Estimated by a model fitted to DFT

[ML-predicted HSE06 hybrid DFT] zinc-blende GaAs (F-43m), interstitial hydrogen paired with interstitial lithium (remark: shallow levels aren't counted): transition level above valence band (+2/0) = 0.39 eV
[ML-HSE06 hybrid DFT] cubic In2O3, sodium substituting for indium paired with an oxygen monovacancy: binding energy (positive if they attract) (Na_In(0) + v_O(+2) → Na_In–v_O(+2)) = 0.91 eV
[ML-predicted HSE06 hybrid DFT] zinc-blende InP (F-43m), As on In's site next to Fe on In's site: binding energy (positive if they attract) (As_In(+1) + Fe_In(0) → As_In–Fe_In(+1)) = 0.52 eV
[ML-predicted HSE06 hybrid DFT] 4H-SiC (P6_3mc), bismuth substituting for silicon paired with vanadium substituting for silicon: binding energy (positive if they attract) (Bi_Si(+1) + vanadium_Si(-1) → Bi_Si–vanadium_Si(0)) = 0.66 eV
[ML-HSE06 hybrid DFT] alpha-quartz SiO2, germanium substituting for silicon paired with strontium substituting for silicon (remark: shallow levels aren't counted): transition level above valence band (+1/0) = 1.25 eV
[ML-r2SCAN meta-GGA] β-Si3N4, interstitial vanadium diffusion, net charge 0: migration barrier = 0.66 eV
[ML-HSE06 hybrid DFT] wurtzite GaN, interstitial gallium paired with interstitial oxygen: binding energy (positive if they attract) (between neutral defects) = 2.78 eV
[ML-HSE06 hybrid DFT] 2H-WSe2, hafnium substituting for tungsten paired with phosphorus substituting for tungsten: binding energy (positive if they attract) (Hf_W(-2) + P_W(-1) → Hf_W–P_W(-3)) = -0.55 eV
[ML-estimated r2SCAN meta-GGA] Pt (Fm-3m), F migration by the interstitial mechanism, fcc: migration barrier = 1 eV
[ML-estimated HSE06 hybrid DFT] rutile TiO2, aluminum substituting for titanium paired with chlorine substituting for oxygen: binding energy (positive if they attract) (Al_Ti(-1) + Cl_O(+1) → Al_Ti–Cl_O(0)) = 0.37 eV
[ML-HSE06 hybrid DFT] diamond cubic Si, indium at a substitutional site paired with interstitial vanadium: binding energy (positive if they attract) (In_Si(-1) + vanadium_i(+1) → In_Si–vanadium_i(0)) = 0.7 eV
[ML-HSE06 hybrid DFT] m-HfO2, molybdenum substituting for hafnium paired with a hafnium monovacancy (remark: shallow levels aren't counted): transition level below conduction band (+2/+1) = 4.6 eV
[ML-estimated HSE06 hybrid DFT] alpha-quartz GeO2, interstitial iron paired with interstitial manganese: binding energy (positive if they attract) (Fe_i(0) + Mn_i(0) → Fe_i–Mn_i(0)) = 0.62 eV
[estimated HSE06 hybrid DFT] monoclinic ZnGaInO4 (P2/m), phosphorus substituting for oxygen paired with titanium substituting for gallium, ordered alloy phase (remark: shallow levels aren't counted): transition level above valence band (+2/0) = 1.65 eV
[surrogate r2SCAN meta-GGA] orthorhombic NiSi, vacancy-mediated fluorine diffusion on the nickel sublattice: migration barrier = 1.97 eV
[surrogate HSE06 hybrid DFT] sphalerite (ZnS), aluminum substituting for zinc paired with copper substituting for zinc: binding energy (positive if they attract) (Al_Zn(+1) + Cu_Zn(-1) → Al_Zn–Cu_Zn(0)) = 0.51 eV
[ML-HSE06 hybrid DFT] monoclinic Ga2O3, indium substituting for gallium paired with molybdenum substituting for gallium (remark: shallow levels aren't counted): transition level above valence band (+1/0) = 3.14 eV
[ML-estimated r2SCAN meta-GGA] fcc Ag, vacancy-mediated rhenium diffusion on the silver sublattice: migration barrier = 1.04 eV
[ML-HSE06 hybrid DFT] tetragonal ZrSiO4 (I4_1/amd), carbon substituting for zirconium paired with scandium substituting for zirconium (remark: shallow levels aren't counted): transition level above valence band (+1/0) = 0.58 eV
[ML-estimated r2SCAN meta-GGA] rhombohedral AlLaO3, Au_i migration, singly positive: migration barrier = 1.12 eV
[ML-predicted r2SCAN meta-GGA] tetragonal ZrO2, Ag_i migration, singly positive: migration barrier = 1.64 eV
[ML-predicted r2SCAN meta-GGA] hexagonal BN, Ru_i migration, triply positive: migration barrier = 0.97 eV
[ML-predicted HSE06 hybrid DFT] zincite (ZnO), molybdenum substituting for zinc paired with interstitial sodium (remark: shallow levels aren't counted): transition level above valence band (+3/+2) = 1.37 eV
[surrogate HSE06 hybrid DFT] cubic ZnSe, fluorine substituting for selenium paired with interstitial cobalt: binding energy (positive if they attract) (between neutral defects) = 1.4 eV
[ML-HSE06 hybrid DFT] Ge-I, interstitial oxygen paired with interstitial vanadium (remark: shallow levels aren't counted): transition level above valence band (+2/+1) = 0.11 eV
[ML-estimated HSE06 hybrid DFT] HfZrO4 (Pc), Sb on Zr's site next to a vacancy of O, an ordered alloy: binding energy (positive if they attract) (Sb_Zr(+1) + v_O(0) → Sb_Zr–v_O(+1)) = 1.66 eV
[ML-r2SCAN meta-GGA] Y2O3 (Ia-3), Ga migration by the vacancy mechanism, bixbyite, on O's site, paired with a vacancy of O, charge +1: migration barrier = 2.18 eV
[estimated HSE06 hybrid DFT] w-AlN, rhenium substituting for aluminum paired with interstitial nickel: binding energy (positive if they attract) (Re_Al(-1) + Ni_i(0) → Re_Al–Ni_i(-1)) = 0.86 eV
[surrogate HSE06 hybrid DFT] rutile SnO2 (P4_2/mnm), niobium substituting for tin paired with niobium substituting for tin: binding energy (positive if they attract) (Nb_Sn(+1) + Nb_Sn(+1) → Nb_Sn–Nb_Sn(+2)) = -0.18 eV
[ML-predicted HSE06 hybrid DFT] Cu2O (Pn-3m), F on O's site next to interstitial Be: binding energy (positive if they attract) (Fermi level at mid-gap) = 1.58 eV
[ML-estimated HSE06 hybrid DFT] cubic MgO (Fm-3m), interstitial iron paired with interstitial hydrogen (remark: shallow levels aren't counted): transition level below conduction band (+2/+1) = 2.92 eV
[ML-estimated HSE06 hybrid DFT] alpha-Al2O3, lanthanum substituting for aluminum paired with sodium substituting for aluminum: binding energy (positive if they attract) (La_Al(0) + Na_Al(0) → La_Al–Na_Al(0)) = 1.13 eV